| Compound | Theory | Remark | Result |
|---|---|---|---|
| amorphous 66.7Ta2O5–20TiO2–13.3SiO2 (mol%) | ML-r2SCAN+rVV10 | a learned potential made the glass | elastic modulus (E) 91 GPa |
| interface between Ag(111) and ZnGa2O4(001) | ML-r2SCAN+rVV10 | this method failed a lab check | reversible work per unit area to separate the interface into two free surfaces 0.95 J m⁻² |